Surrogate-model predictions

Pm-3m CoGa(110) on P63/mmc Re(10-11) by surrogate r2SCAN+rVV10 → work of separation W_sep 4.62 J/m2
tetragonal TiGa3 (101) covered by oP10-CrB4 (001) by surrogate r2SCAN+rVV10 → work of separation W_sep 3.64 J/m2